Within ML-r2SCAN with HSE06 band edges, a carbon-for-nitrogen substitution in Mg8B5N10F in Imma (remark: further charges may be stable) is found to have an E(+1/0) - E_VBM of 0.01 eV.
Within ML-r2SCAN+rVV10 with HSE06 band edges, a tantalum-for-cadmium substitution in Cd5TeS4 in I-4m2 (remark: further charges may be stable) is found to have an E(+1/0) - E_VBM of 1.26 eV.
A gold-for-indium substitution in Na3Tm2InTe6 in C2/m was studied in ML-HSE06 (remark: further charges may be stable; 4f levels left out), where its E(+1/0) - E_VBM equals 0.08 eV.
Within ML-HSE06, Zr on Sm's site in SmBO3 in C2/c (remark: further charges may be stable; 4f levels left out) is found to have an E(+1/0) - E_VBM of 5.22 eV.
Within ML-HSE06, Ge vacancy in Y2Ge2O7 in C2/m (remark: further charges may be stable) is found to have an E(+1/0) - E_VBM of 2.52 eV.
A silicon-for-gallium substitution in Ga4C3 in R-3m was studied in ML-HSE06 (remark: further charges may be stable), where its E(+1/0) - E_VBM equals 1.59 eV.
Within ML-HSE06, a fluorine-for-tellurium substitution in Sb2TeO2 in P21/c (remark: further charges may be stable) is found to have an E(+1/0) - E_VBM of 0.98 eV.
The tellurium vacancy in Te2O5 (ditellurium pentoxide) in P21 was studied in ML-HSE06 (remark: further charges may be stable), where its E(+1/0) - E_VBM equals 1.87 eV.